Task: estimate the ML-r²SCAN result for tetragonal Hf4AgIn5 in P4/mmm, no. 123.
Answer: estimated band gap Eg 0.00 eV